Source of all values: a machine-learned model estimating the named method's output, not calculations or measurements. Some random noise has been added.

Our ML-predicted DFT-HSE06 estimate of the total neutral-cluster binding energy for the B2C2V cluster in diamond-cubic Ge (Fd-3m) is 0.6 eV.
The ML-predicted DFT-HSE06 data give the pairing energy for neutral defects (positive = bound) for Nb on Si's site next to Sc on Si's site in diamond cubic Si (Fd-3m) as 3.6 eV.
The ML-predicted DFT-HSE06 data give the trap binding energy (last interstitial only, all species neutral, positive if trapped) for the fluorine interstitial held at a complex of one vacancy and one S on adjoining lattice sites in Si as 2.9 eV.
For an O substitutional complexed with Zr in an interstitial position (O<sub>Si</sub>–Zr<sub>i</sub>) in diamond cubic silicon (Fd-3m), ML-predicted DFT-HSE06 gives the binding energy (positive if they attract) (between neutral defects) as 2.83 eV.
Method: ML-predicted DFT-HSE06; property: binding energy (positive if they attract) (between neutral defects); structure: the niobium-yttrium pair (Nbᵢ–Y(Ge)) in diamond-cubic Ge; value: 2.4 eV.
Evaluating the binding energy of the complex (positive if bound) for neutral pair from neutral constituents for the magnesium-silver pair (Mg_Si–Ag_i) in zinc blende Si0.5Ge0.5 (an ordered alloy) with ML-predicted DFT-HSE06 gives 2.0 eV.
ML-predicted DFT-HSE06 puts the binding energy (positive if they attract) (between neutral defects) for the Bi–Ta complex (Bi_Si–Taᵢ) in zinc-blende SiGe (ordered alloy phase) at -0.19 eV.
The ML-predicted DFT-HSE06 value of the interstitial-to-cluster binding energy for the complex formed when an extra tantalum atom between lattice sites joins a complex of one vacancy and two Zn on adjoining lattice sites in diamond-cubic germanium (Fd-3m, #227) (remark: all defects neutral) is 2.12 eV.
